# Estimates from a network trained on simulations for possibly hypothetical materials (not first-principles results)

We ran ML-r2SCAN meta-GGA on MgIn2TeS3 [P1, triclinic] and found that its largest longitudinal g is 98 mV m/N.
When Y8Ag2Al intermetallic [C2/m, monoclinic] is calculated with ML-r2SCAN meta-GGA, the unscreened plasma energy of free electrons is 1.88 eV.
When the Mg0.125Cd0.125Zn0.75O/In0.1875Al0.625Ga0.1875N heterojunction grown on GaN(0001) is calculated with ML-HSE06+SOC, the predicted second layer's gap is 3.39 eV.
We ran ML-r2SCAN meta-GGA on CaAl11Cr3Ge [P3212] and found that its absorption of a small sphere in water (400 to 700 nm) is 9.8 μm²/μm³.
We ran ML-r²SCAN with HSE06 band edges on a lanthanum antisite on the tungsten site in α-La2WO6 (Δμ at the growth limit of lowest defect ΔHf) (remark: further charges may be stable) and found that its formation energy with Fermi level at valence band top (charge +1) is 3.21 eV.
When HfSc10TiN10 [Cm] is calculated with ML-r2SCAN meta-GGA, the elastic constant (C44) is 141.6 GPa.
We ran ML-r²SCAN+rVV10 on TlHgSnBr5 (thallium mercury tin bromide) [C2/c, monoclinic] and found that its hole mass (along c) is 0.74 m_e.
When SrMo2S4(PS4)2 [P2_1/c, monoclinic] is calculated with ML-HSE06 hybrid DFT, the refractive index is 2.36.